At the ML-DFT-r2SCAN level, Ca2Cu4GaIn3 (P-4m2) shows a spectral width of the indefinite-permittivity range of 0.00 eV. At the ML-DFT-r2SCAN level, V5Tl2Te (I4/mcm) shows a spectral width of the indefinite-permittivity range of 0.00 eV. According to ML-DFT-r2SCAN, Zr2TaAg (P4/mmm) has a spectral width of the indefinite-permittivity range of 0.00 eV. At the ML-DFT-r2SCAN level, Zn3NiAg3Pd (P-62m) shows a spectral width of the indefinite-permittivity range of 0.00 eV. At the ML-DFT-r2SCAN level, TaGe5 (Cmmm) shows a spectral width of the indefinite-permittivity range of 0.00 eV. At the ML-r2SCAN+rVV10 level, CaAg2As3 (I4/mmm) shows a spectral width of the indefinite-permittivity range of 0.27 eV. According to ML-DFT-r2SCAN, Ba3SiPt3Rh2 (P4mm) has a spectral width of the indefinite-permittivity range of 0.00 eV. At the ML-DFT-r2SCAN level, ordered Ta0.5Nb0.5Ge (P4/nmm) shows a spectral width of the indefinite-permittivity range of 0.00 eV. At the ML-DFT-r2SCAN level, Ti12Ag3AuN4 (Pmn2_1) shows a spectral width of the indefinite-permittivity range of 0.00 eV. At the ML-DFT-r2SCAN level, Ni5Co2P2 (Cmce) shows a spectral width of the indefinite-permittivity range of 0.00 eV. According to ML-DFT-r2SCAN, Sr2NbIr9 (P4/mmm) has a spectral width of the indefinite-permittivity range of 0.00 eV. According to ML-DFT-r2SCAN, YAgSn3 (I4mm) has a spectral width of the indefinite-permittivity range of 0.00 eV. At the ML-DFT-r2SCAN level, TiTaGe2As2 (P4mm) shows a spectral width of the indefinite-permittivity range of 0.00 eV. At the ML-DFT-r2SCAN level, Sr4Ni3Pt (Pmm2) shows a spectral width of the indefinite-permittivity range of 0.00 eV. According to ML-DFT-r2SCAN, Ti3Al2Pd2PtW2 (P2_1/m) has a spectral width of the indefinite-permittivity range of 0.00 eV. According to ML-DFT-r2SCAN, SrSn4La (P4/mmm) has a spectral width of the indefinite-permittivity range of 0.00 eV. At the ML-DFT-r2SCAN level, Sc2Ge2Ga (Cmmm) shows a spectral width of the indefinite-permittivity range of 0.00 eV. At the ML-DFT-r2SCAN level, Mg5Au4Ga4 (I4/m) shows a spectral width of the indefinite-permittivity range of 0.00 eV. At the ML-r2SCAN+rVV10 level, Sr3In2As4 (C2/m) shows a spectral width of the indefinite-permittivity range of 0.00 eV. At the ML-DFT-r2SCAN level, V6Mo2Mn (C2/m) shows a spectral width of the indefinite-permittivity range of 0.00 eV. At the ML-DFT-r2SCAN level, ZrTi2Cu3AgAu2 (I4mm) shows a spectral width of the indefinite-permittivity range of 0.00 eV. According to ML-DFT-r2SCAN, YRuRh2Zr (I4/mmm) has a spectral width of the indefinite-permittivity range of 0.00 eV. According to ML-r2SCAN+rVV10, Ti2WSe6 (C2/m) has a spectral width of the indefinite-permittivity range of 0.05 eV. At the ML-DFT-r2SCAN level, Ca6Ag5 (Immm) shows a spectral width of the indefinite-permittivity range of 0.00 eV. At the ML-DFT-r2SCAN level, Ca2AgIr3Ga4 (P-4m2) shows a spectral width of the indefinite-permittivity range of 0.00 eV. At the ML-DFT-r2SCAN level, ScCr18Co3Sn2 (Cm) shows a spectral width of the indefinite-permittivity range of 0.00 eV. At the ML-DFT-r2SCAN level, CaHf3 (Imm2) shows a spectral width of the indefinite-permittivity range of 0.00 eV. At the ML-DFT-r2SCAN level, Sc2MgRu2 (C2/c) shows a spectral width of the indefinite-permittivity range of 0.00 eV. At the ML-DFT-r2SCAN level, PdFe2Zn3 (P4/mmm) shows a spectral width of the indefinite-permittivity range of 0.00 eV. At the ML-DFT-r2SCAN level, Ca2Au4Zn3 (Cmcm) shows a spectral width of the indefinite-permittivity range of 0.00 eV. At the ML-DFT-r2SCAN level, LaPr2Sn4Pt4 (P-3m1) shows a spectral width of the indefinite-permittivity range of 0.00 eV. At the ML-DFT-r2SCAN level, Ag5Au12Al2 (Immm) shows a spectral width of the indefinite-permittivity range of 0.00 eV.